Task: estimate the ML-r2SCAN meta-GGA result for Nd6CO7 (P312, trigonal) (temperature: 300).
Answer: isotope-pure κ_ph at T = 300 K, averaged over directions (BTE, r2SCAN) 2.6 W/(m·K)

Q: What does ML-r2SCAN meta-GGA give for PZT 25/75 (I4mm, tetragonal)?
A: The isotope-pure κ_ph at T = 300 K, averaged over directions (BTE, r2SCAN) is 2.2 W/(m·K).

Task: estimate the ML-r2SCAN+rVV10 result for Ga4SiC4 (Pnma) (temperature: 300).
Answer: isotope-pure κ_ph at T = 300 K, averaged over directions (BTE, r2SCAN) 12 W/(m·K)

Task: estimate the ML-r2SCAN+U result for BrMnSbO6 (Pmc21, orthorhombic) (at 300 K).
Answer: lattice thermal conductivity κ_l in the absence of isotopic disorder 8 W/(m·K)

Task: estimate the ML-r2SCAN meta-GGA result for C14H12CdO7 (Ima2).
Answer: isotope-pure κ_ph at T = 300 K, averaged over directions (BTE, r2SCAN) 1.2 W/(m·K)

Task: estimate the ML-r2SCAN+rVV10 result for HgZn3Se4 (P-43m, cubic) (at 300 K).
Answer: lattice thermal conductivity κ_l in the absence of isotopic disorder 2.9 W/(m·K)

Task: estimate the ML-r2SCAN+rVV10 result for CaTeO3 (P41).
Answer: isotope-pure κ_ph at T = 300 K, averaged over directions (BTE, r2SCAN) 1.2 W/(m·K)

Q: What does ML-r2SCAN meta-GGA give for PmAlO3 (Pnma) (at 300 K)?
A: The lattice thermal conductivity κ_l in the absence of isotopic disorder is 10 W/(m·K).

Task: estimate the ML-r2SCAN+U result for molybdenum ferrite (C2/m, monoclinic) (at 300 K).
Answer: lattice thermal conductivity κ_l in the absence of isotopic disorder 21 W/(m·K)

Task: estimate the ML-r2SCAN+rVV10 result for ZnInAlTe4 (I-4).
Answer: isotope-pure κ_ph at T = 300 K, averaged over directions (BTE, r2SCAN) 5 W/(m·K)

Task: estimate the ML-r2SCAN meta-GGA result for Sr2VN3 (Cmc21, orthorhombic).
Answer: isotope-pure κ_ph at T = 300 K, averaged over directions (BTE, r2SCAN) 4 W/(m·K)

Task: estimate the ML-r2SCAN meta-GGA result for Ba3Sr4O7 (R-3m, rhombohedral) (temperature: 300).
Answer: isotope-pure κ_ph at T = 300 K, averaged over directions (BTE, r2SCAN) 2.8 W/(m·K)

Q: What does ML-r2SCAN+rVV10 give for Be5Te3S2 (C2, monoclinic) (temperature: 300)?
A: The isotope-pure κ_ph at T = 300 K, averaged over directions (BTE, r2SCAN) is 40 W/(m·K).

Task: estimate the ML-r2SCAN meta-GGA result for LiLa2BeSiO8 (Cm, monoclinic).
Answer: isotope-pure κ_ph at T = 300 K, averaged over directions (BTE, r2SCAN) 3.2 W/(m·K)

Task: estimate the ML-r2SCAN meta-GGA result for Li2WO3(TeO3) (P2/m, monoclinic) (at 300 K).
Answer: lattice thermal conductivity κ_l in the absence of isotopic disorder 2.3 W/(m·K)

Q: What does ML-r2SCAN meta-GGA give for CaIn2SnO6 (R3, rhombohedral) (temperature: 300)?
A: The isotope-pure κ_ph at T = 300 K, averaged over directions (BTE, r2SCAN) is 10 W/(m·K).